## Tb6Ni2Sn (space group Immm)
ML-PBEsol results
shear modulus: 25.5 GPa

## monoclinic Zr₆PTe₂ (space group Cc)
ML-r2SCAN results
shear modulus: 56 GPa

## cubic Sc₂Ca₆CoAg (space group Fm3̄m)
ML-r2SCAN results
plasma frequency: 2.33 eV

## orthorhombic ordered SnSb₀.₅As₁.₅ (space group Pbam)
ML-r²SCAN+rVV10 results
estimated band gap: 0.51 eV

## melt-quenched amorphous Al₁₃Si₇₆As₁₁
ML-r2SCAN results
remark: a learned potential made the glass
static dielectric constant: 14.4

## Bi (0001) on an orthorhombic perovskite-type LaScO₃ (001) substrate
ML-r²SCAN+rVV10 results
remark: this method failed a lab check
work of separation: 0.39 J/m²

## orthorhombic Ca₂Pd₂Si (space group Fdd2)
ML-r2SCAN results
estimated band gap: 0.00 eV

## rhombohedral ordered Hg₀.₈Cd₀.₂S (space group R3m)
ML-r2SCAN results
energy of formation: -0.33 eV per atom

## Cu (001) on a cubic perovskite-type KMgF₃ (110) substrate
ML-r²SCAN+rVV10 with HSE06 band edges results
electron barrier: 3.31 eV

## junction between BaTi₀.₇₅Hf₀.₂₅O₃ and KTaO₃ (substrate: PbSn₀.₇₅Ti₀.₂₅O₃(001))
an ML model of a dielectric-dependent hybrid + spin-orbit coupling results
remark: this method failed a lab check
hole barrier from the first layer into the second: 0.06 eV

## amorphous Sb31As15Se54
ML-r²SCAN with HSE06's shift results
remark: a learned potential made the glass; this method failed a lab check
estimated Tauc gap: 1.28 eV

## Bi2Ge3O9 (space group P63/m)
ML-HSE06, on the structure from r²SCAN+U results
electronic permittivity: 3.56

## melt-quenched amorphous In₃₈Ge₂₇S₃₅
ML-r2SCAN results
remark: a learned potential made the glass
static dielectric constant: 25.7

## orthorhombic copper cadmium germanium sulfide (Cu₂CdGeS₄) (space group Pmn2₁), Li atom occupying a Cd lattice site (Li(Cd))
ML-DD-RSH-CAM results
remark: further charges may be stable
transition level above valence band (0/-1): 0.35 eV

## monoclinic La₉MgIn₄Sn₁₃ (space group P2/m)
ML-r2SCAN results
estimated band gap: 0.00 eV

## tetragonal Al₂CS (space group P4̄m2), Cr atom occupying an Al lattice site (Cr(Al))
ML-r²SCAN with HSE06 band edges results
remark: further charges may be stable
transition level above valence band (+1/0): 0.87 eV